ML estimates for known or invented materials (not simulated directly):

ML-r2SCAN+rVV10 run on BL NbReTe4 (remark: this method failed a lab check) finished: W_sep = 0.35 J m⁻²
ML-DFT-r2SCAN run on Zr5Si3 on a boron phosphide (110) substrate finished: interfacial energy γ = 1.0 J m⁻²
ML-DFT-r2SCAN run on amorphous SiO2–HfO2 dielectric stack incorporating a layer of Li–P–O with cation fractions of 75% Li and 25% P (remark: a learned potential made the glass; this method failed a lab check; the HfO2 is largely crystalline) finished: Vth change = -0.78 V
ML-r2SCAN+rVV10 run on BL Sb2Se2S (remark: this method failed a lab check) finished: W_sep = 0.30 J m⁻²
ML-r2SCAN+rVV10 with HSE06 band edges run on silver(001) bonded to andalusite-type Al2SiO5(001) finished: ΦBn = 3.5 eV
ML-r2SCAN with hybrid band edges run on gallium nitride/a-Y0.9N0.1O1.6 interface (remark: a learned potential made the glass; this method failed a lab check) finished: conduction band offset (Y0.9N0.1O1.6 relative to GaN) = 1.5 eV
an ML model of the study of a defect (r2SCAN, against HSE06's band edges) run on indium(III) phosphide (InP) (#216), Zn_i defect (remark: further charges may be stable) finished: defect formation enthalpy at mid-gap EF under the growth conditions most favourable to the defect = 1.5 eV
ML-DFT-r2SCAN run on amorphous Al57Ga43 oxide (remark: a learned potential made the glass) finished: energy of formation = -2.7 eV per atom
ML-DFT-r2SCAN run on amorphous Y35Al29Si18Ta18 oxide (remark: a learned potential made the glass) finished: energy of formation = -3.3 eV per atom
ML-r2SCAN+rVV10 run on silver(001) bonded to rock salt-type lithium chloride (110) (remark: this method failed a lab check) finished: ideal work of separation = 0.5 J m⁻²
ML-DFT-r2SCAN run on Cs4SbIrSe7F2 (#122) finished: shear modulus of elasticity = 7 GPa
ML-r2SCAN+rVV10 run on CaCu4As2 (#26) finished: E_f = -0.4 eV per atom
ML-DFT-r2SCAN run on amorphous SiO2/HfO2 with an oxide layer of 50% Al and 50% Zr (remark: a learned potential made the glass; this method failed a lab check; the HfO2 is largely crystalline) finished: Vth change = 0.04 V
ML-DFT-r2SCAN run on BeZnTe2 (#33), temperature: 300 finished: average LTC at room temperature excluding isotope scattering, from r2SCAN Boltzmann transport calculations = 16 W/(m·K)
ML-DFT-r2SCAN run on LaYInGaS4 (#155) finished: E_f = -1.6 eV per atom
ML-DFT-HSE06 run on CsZnBi3As2Se2 (#156) finished: estimated band gap = 0.4 eV
an ML model of a dielectric-dependent hybrid with spin–orbit coupling run on β-Ga1.25Al0.75O3/β-In0.5Al1.5O3 heterojunction, (−201) orientation, at the in-plane lattice constant of β-Al1.25In0.25Ga0.5O3 (remark: this method failed a lab check) finished: conduction-band offset (β-Al1.5In0.5O3 minus β-Al0.75Ga1.25O3) = 0.4 eV
ML-DFT-r2SCAN run on TiNiIr2Pt2 (#166), (Pt_Ir + Ir_Pt) defect complex, charge: 0 finished: defect formation energy E_form of a closely spaced antisite pair = -0.1 eV
ML-DFT-r2SCAN run on Sr2PF(10-17) slab (#166) finished: E_vac − E_VBM = 2.9 eV
ML-DFT-r2SCAN run on rubidium hexachloropalladate(IV) (Rb2PdCl6) (#225), V_Cl^{0} defect, chlorine-rich environment finished: formation energy E_f = 1.5 eV
ML-r2SCAN with HSE06 band edges run on Ba2Sc2(B2O5)(BO3)2 (C2/c), La on Ba's site, in the growth that favours it most (remark: further charges may be stable) finished: energy of defect formation with the Fermi level at the gap centre = -0.7 eV
ML-r2SCAN+rVV10 with HSE06 band edges run on PbCdS2 (#31), Mo_Pb defect, at the allowed chemical potentials that minimize its formation energy (remark: further charges may be stable) finished: energy of defect formation with the Fermi level at the gap centre = 1.7 eV
ML-DFT-r2SCAN run on amorphous W69P23Al8 (remark: a learned potential made the glass; the modulus is about 15% above a fully relaxed glass's) finished: Young's modulus = 216 GPa
ML-r2SCAN+rVV10 run on titanium nitride (110)/ML molybdenum diselenide contact finished: unrelaxed work of separation W_sep = 1.2 J m⁻²
ML-r2SCAN+rVV10 run on amorphous Sn73Si19Al8 oxide (remark: a learned potential made the glass) finished: Young's modulus = 112 GPa
ML-r2SCAN+rVV10 run on Zn3Mo2O9(10-2) on a titanium dioxide (101) (P42/mnm) substrate (remark: this method failed a lab check) finished: ideal work of separation = 1.0 J m⁻²
ML-r2SCAN+rVV10 run on KZnAs(11-23) slab (#194) finished: surface energy γ = 0.6 J m⁻²
ML-r2SCAN+rVV10 run on amorphous Y62Bi21Hf17 oxide (remark: a learned potential made the glass) finished: formation energy E_f = -3.3 eV per atom
ML-r2SCAN+rVV10 with HSE06 band edges run on Pt2B(0001) on top of Sr4P2O(001) (remark: this method failed a lab check) finished: ΦBn = 0.5 eV
ML-DFT-r2SCAN run on Sr3Ca3Hf2Po3O16 (P2/c), neutral O vacancy, O-rich finished: formation energy E_f = 3.2 eV
ML-r2SCAN+U run on Ca3MnO4 (#47) finished: average electron effective mass = 0.6 m_0
ML-DFT-r2SCAN run on OsSbTe (#14) finished: static k value = 26